Estimated by a model fitted to DFT

{"compound": "lanthanum(111) on top of ruthenium monosilicide (110)", "method": "ML-r²SCAN+rVV10", "remark": "this method has passed no lab check, and failed one on pairs that react", "W_sep [J/m2]": 2.74}
{"compound": "P4/mmm TiAlN2(001) [rock salt (100)] on I4/mmm In(110)", "method": "ML-r²SCAN+rVV10", "W_sep [J/m2]": 1.29}
{"compound": "tantalum diarsenide (20-1)/YbPd(110) interface", "method": "ML-r²SCAN+rVV10", "W_sep [J/m2]": 2.21}
{"compound": "ceria(111)/SrCaGe(100) interface", "method": "ML-r²SCAN+rVV10", "W_sep [J/m2]": 1.13}
{"compound": "YRh2(100)/PrSF(001) interface", "method": "ML-r²SCAN+rVV10", "remark": "this method failed a lab check: work of separation", "W_sep [J/m2]": 1.76}
{"compound": "zirconium(10-11)/tellurium(10-10) interface", "method": "ML-r²SCAN+rVV10", "remark": "this method failed a lab check: work of separation", "W_sep [J/m2]": 3.02}
{"compound": "VTc(110)/tetragonal molybdenum dioxide (101) interface", "method": "ML-r²SCAN+rVV10", "W_sep [J/m2]": 3.32}
{"compound": "magnesium diboride (0001)/cubic cadmium sulfide (111)A interface", "method": "ML-r²SCAN+rVV10", "remark": "this method failed a lab check: work of separation", "W_sep [J/m2]": 1.25}
{"compound": "tantalum(111)/Ge2As2Te5(0001) interface", "method": "ML-r²SCAN+rVV10", "remark": "this method failed a lab check: work of separation", "W_sep [J/m2]": 3.21}
{"compound": "R-3m As(0001) on Fm-3m ThO2(111)", "method": "ML-r²SCAN+rVV10", "remark": "this method failed a lab check: work of separation", "W_sep [J/m2]": 0.72}
{"compound": "P-62m Pd2Ge(11-21) on F-43m NbRuSb(110)", "method": "ML-r²SCAN+rVV10", "remark": "this method failed a lab check: work of separation", "W_sep [J/m2]": 2.59}
{"compound": "PtAl(100)/zirconium silicon sulfide (001) interface", "method": "ML-r²SCAN+rVV10", "W_sep [J/m2]": 1.32}
{"compound": "R32 Ni3Se2(10-11) on R-3m PdCoO2(0001)", "method": "ML-r²SCAN+rVV10", "W_sep [J/m2]": 2.99}
{"compound": "CuAu(101) on MgB-ended MgB2(10−14) (aluminium diboride structure)", "method": "ML-r²SCAN+rVV10", "remark": "this method has passed no lab check, and failed one on pairs that react", "W_sep [J/m2]": 2.43}
{"compound": "SrPd2(111)/tantalum digermanide (0001) interface", "method": "ML-r²SCAN+rVV10", "W_sep [J/m2]": 2.23}
{"compound": "YMg(110)/AuSn(10-11) interface", "method": "ML-r²SCAN+rVV10", "W_sep [J/m2]": 2.38}
{"compound": "lanthanum disilicate (001)/cubic germanium telluride (100) interface", "method": "ML-r²SCAN+rVV10", "W_sep [J/m2]": 0.44}
{"compound": "zirconium(0001) on top of TiO2-terminated strontium titanate (001)", "method": "ML-r²SCAN+rVV10", "remark": "this method failed a lab check: a work of adhesion's change between two substrates", "W_sep [J/m2]": 2.85}
{"compound": "C2/m MgV2O6(001) on Fm-3m CsF(100)", "method": "ML-r²SCAN+rVV10", "W_sep [J/m2]": 0.23}
{"compound": "zirconium(10-10)/titanium disilicide (010) [Cmcm] interface", "method": "ML-r²SCAN+rVV10", "W_sep [J/m2]": 4.46}
{"compound": "rhodium silicide (100)/strontium zinc oxide (101) interface", "method": "ML-r²SCAN+rVV10", "remark": "this method failed a lab check: work of separation", "W_sep [J/m2]": 1.34}
{"compound": "Ru5Si3(010)/aluminum(100) interface", "method": "ML-r²SCAN+rVV10", "W_sep [J/m2]": 3.75}
{"compound": "LaRh(111)/strontium fluoride (110) interface", "method": "ML-r²SCAN+rVV10", "remark": "this method failed a lab check: work of separation", "W_sep [J/m2]": 0.81}
{"compound": "Ti(0001) on Ti-ended Ti2AlN(0001) (211 MAX structure)", "method": "ML-r²SCAN+rVV10", "remark": "this method has passed no lab check, and failed one on pairs that react", "W_sep [J/m2]": 4.62}